1. Au(110)/monolayer arsenene junction: ML-r2SCAN+rVV10 unrelaxed work of separation 1.0 J/m²
2. Y2CoGa (Amm2): ML-DFT (r2SCAN) bulk modulus 66 GPa
3. (2 1 0) SrCuGaP2 surface (P21/c): an ML model of the study of adsorption in HSE06 (starting from r2SCAN's structures) adsorption energy of H by HSE06 0.2 eV
4. SrCa4MgTe6 (Immm): ML-r2SCAN and r2SCAN+rVV10 electronic permittivity 6.1
5. Rh dissolved in Mo at 800 K: ML-DFT (r2SCAN) free energy of segregation to grain boundaries -1.2 eV
6. Ba2YMg17InPt (P-62m), (10-10) surface: ML-DFT (r2SCAN) surface energy 0.7 J/m²
7. (0 1 0) In2BiSe surface (Pbcm): ML-DFT-PBEsol work function 4.2 eV
8. amorphous Al0.7Y0.3O0.6N0.6: ML-r2SCAN+rVV10 (remark: a learned potential made the glass) Young's modulus 153 GPa
9. (0 0 1) Fe24Co4PtAu4 surface (P1): ML-DFT (r2SCAN) work function 4.6 eV
10. amorphous As43Sb26Te19Ga12: ML-hybrid DFT (HSE06) (remark: a learned potential made the glass) predicted gap without tail states 1.4 eV
11. Ru(0001) on a rock salt-structured KCl(110) substrate: ML-r2SCAN+rVV10 (remark: this method failed a lab check) work of separation 0.5 J/m²
12. amorphous SiO2-La2O3-SrO-P2O5 (20.5 mol% SrO, 10.2 mol% La2O3 and 10.2 mol% P2O5, balance SiO2): ML-r2SCAN with HSE06's shift (remark: a learned potential made the glass; this method failed a lab check) predicted Tauc gap 6.7 eV
13. WSeS (P63mc), Se-on-W antisite defect: ML-r2SCAN+rVV10 with HSE06 band edges (remark: further charges may be stable) transition level above valence band (0/-1) 0.8 eV
14. amorphous SiO2/HfO2 gate stack with 50% B–50% Ge oxide dipole layer: ML-DFT (r2SCAN) (remark: a learned potential made the glass; this method failed a lab check; the HfO2 is largely crystalline) threshold shift -0.15 V
15. tetragonal Tb2O2Te(101)/hexagonal MoSe2(0001) heterojunction: ML-r2SCAN+rVV10 with HSE06 band edges (remark: 4f levels left out) valence offset (film less substrate) 1.0 eV
16. AgPN2 (I-42d), temperature: 300: ML-r2SCAN+rVV10 mean lattice thermal conductivity with one isotope of each element at 300 K by the Boltzmann equation in r2SCAN 17 W/(m K)